Estimates, from a fitted model

Columns: ML-estimated Debye temperature [kelvin]; ML-estimated highest phonon frequency [cm⁻¹]; ML-estimated volume per atom [Å³]; ML-estimated hardness [HV]; ML-estimated linear thermal expansion coefficient [ppm/°C]
ZnPS is 333 441 19.06 471 9.3
Ge$_{0.25}$C$_{0.75}$ (#64) is 777 1253 10.24 3652 3.5
Ca$_{0.9}$Mn$_{0.1}$F$_{2}$ is 489 411 13.41 222 18.1
HfZn$_{5}$ is 314 246 15.95 388 14.6
CaSn$_{3}$Pd is 192 192 24.6 251 16.7
EuGa4Rh is 271 254 18.46 419 14.8
Zr$_{2}$Ni$_{0.87}$Fe$_{0.13}$ is 226 219 18.53 615 12.4
Na3Fe2Cl9 is 205 341 24.2 97 26.2
TaTl$_{3}$Se$_{4}$ is 104 251 30.4 94 20.7
Li$_{0.3}$Ta$_{0.8}$Nb$_{0.2}$S$_{2}$ is 275 454 18.21 494 13.0
Nb$_{0.9}$Fe$_{0.1}$Cr$_{2}$ is 462 393 13.88 951 7.2
Al$_{1.01}$Co$_{0.495}$Ni$_{0.1485}$Ru$_{0.3465}$ is 548 394 12.51 776 10.5
Co$_{0.66}$Fe$_{1.34}$CrGa is 420 270 12.08 490 13.3
KCu8GeBiS8 is 247 384 18.82 217 14.5
NaCo2Al2 is 377 401 16.14 460 18.5
K$_{2}$GaSb$_{2}$ is 169 223 35.6 162 28.2